ML-r2SCAN+rVV10 gives V (110) on top of calcite-structured MgCO3 (10−14) (remark: this method failed a lab check) a work of separation of 1.07 J/m².
ML-r2SCAN+rVV10 predicts that Rh (001) on top of Co2Si-structured Ni2Si (101) (remark: this method failed a lab check) has a work of separation of 4.72 J/m².
ML-r2SCAN+rVV10 predicts that CuPd(110) on TaSi2(0001) (C40 structure) (remark: this method failed a lab check) has a work of separation of 4.17 J/m².
ML-r2SCAN+rVV10 predicts that Au(001) on N-ended Ti3AlN(111) (antiperovskite structure) (remark: this method failed a lab check) has a work of separation of 2.79 J/m².